# Values estimated by a neural network for known or invented materials

ML-r²SCAN+rVV10 with HSE06 band edges run on In (101) on top of olivine-type Mg2SiO4 (100) finished: φ_Bn = 3.0 eV
ML-r²SCAN+rVV10 run on LiBiSnSe3 (space group P21/m) finished: CBM effective mass = 0.3 m_e